Neural-network predictions for real and hypothetical materials (not calculations).

PtGe(101) on InOF(100)
functional: ML-r2SCAN+rVV10 with HSE06 band edges
remark: this method failed a lab check
electron barrier: 0.05 eV

Li7O2Br3 in I4/mmm
functional: ML-hybrid DFT (HSE06)
electronic permittivity: 3.20